Machine-learned estimates follow: all values approximate what the named method would give, and none is a calculation or measurement. Some random noise has been added.

Property: work of adhesion (energy per area to part the interface into relaxed surfaces, leaving the impurity where the energy is lower); system: Re(0001) deposited over 3.8e14 B atoms per square centimetre on rock salt-type TiC(110) (remark: this method has passed no lab check, and failed one on pairs that react); surrogate r2SCAN+rVV10 value: 4.5 J/m2.
Based on surrogate r2SCAN+rVV10, the relaxed film-substrate work of separation for a layer of Cu(111) on a substrate of Ti2N(111) (anti-rutile structure) with 0.45 ML of Zr sandwiched between them (remark: this method has passed no lab check, and failed one on pairs that react) is estimated at 3.2 J/m2.
As for the interface between In(101) and TiSi(210) (FeB structure) containing Mn at 2.7 atoms per nm² (remark: this method has passed no lab check, and failed one on pairs that react), the interfacial work of separation (both surfaces relaxed, impurity retained by the one that binds it more strongly) with surrogate r2SCAN+rVV10 comes out at 1.7 J/m2.
Turning to the Bi(0001)/HfSi2(111) (C49 structure) boundary decorated with 5.3 atoms/nm² of S (remark: this method has passed no lab check, and failed one on pairs that react), the surrogate r2SCAN+rVV10 interfacial work of separation amounts to about 0.4 J/m².
Next is the Ti(0001)-on-rock salt-type ScN(001) interface carrying 1.00 ML of Cl (remark: not checked against measurements), where surrogate r2SCAN puts the relaxed work of separation (impurity left on the energetically preferred surface) at 0.3 J/m2.
For the Au(001)/scheelite-type CaMoO4(001) interface with an amount of S equivalent to 0.92 ML (remark: this method failed a lab check: a work of adhesion's change between two substrates), we find the surrogate r2SCAN+rVV10 separation energy per unit area (after relaxation, impurity kept on the side that minimizes the energy) to be 0.2 J/m².
Within the surrogate r2SCAN+rVV10 approximation, the interfacial work of separation for RuAl(110) on WC-ended ζ-Fe2N-type W2C(110) with 2.5 atoms/nm² of F trapped beneath the film (remark: this method has passed no lab check, and failed one on pairs that react) takes the value 3.51 J/m².
Evaluating the relaxed interfacial work of separation for V(110) on Y2O3(110) (bixbyite structure) with Si at a dose of 1.1e15 cm^-2 trapped beneath the film (remark: this method failed a lab check: a work of adhesion's change between two substrates) with surrogate r2SCAN+rVV10 gives 1.58 J/m2.
For a system consisting of Ta2Si(112) (CuAl2 structure) coated with Au(111), with 11.4 H atoms per square nanometre at the boundary (remark: not checked against measurements), the surrogate r2SCAN relaxed work of adhesion is about 1.3 J/m².
At the surrogate r2SCAN+rVV10 level, the relaxed film-substrate work of separation for a film of In(101) on aluminium diboride-type ScB2(10-11) with F at a dose of 9.6e14 cm^-2 at the interface (remark: this method has passed no lab check, and failed one on pairs that react) is about 0.4 J/m2.
Evaluating the interfacial work of separation (both surfaces relaxed, impurity retained by the one that binds it more strongly) for an interface holding F at an areal density of 5.7 nm^-2 between Sn(100) and YF3(001) (β-YF3 structure) (remark: this method failed a lab check: a work of adhesion's change between two substrates) with surrogate r2SCAN+rVV10 gives about 1.2 J/m2.
The work of adhesion (energy per area to part the interface into relaxed surfaces, leaving the impurity where the energy is lower) obtained with surrogate r2SCAN for Ni(111) bonded to N-ended ε-Fe2N-type Ta2N(-12-11) with O at a coverage of 0.74 ML in between (remark: not checked against measurements) is 0.5 J/m2.
The predicted interfacial work of separation (both surfaces relaxed, impurity retained by the one that binds it more strongly) for the Co(0001)-on-ZrO2(101) (tetragonal zirconia structure) interface carrying 0.11 ML of Al (remark: not checked against measurements), using surrogate r2SCAN, is about 0.8 J/m2.
Modelling Au(111) on SiC(110) (zinc blende structure) with S at a dose of 1.2e15 cm^-2 between them (remark: not checked against measurements) with surrogate r2SCAN, one finds that the relaxed separation work is 0.1 J/m².
In the case of CuZn(110) on rock salt-type ZrN(001) with 0.56 ML of H where the two meet (remark: this method has passed no lab check, and failed one on pairs that react), the film-substrate work of separation (including relaxation, with the impurity remaining on the surface where it is more stable) from surrogate r2SCAN+rVV10 is 1.7 J/m².
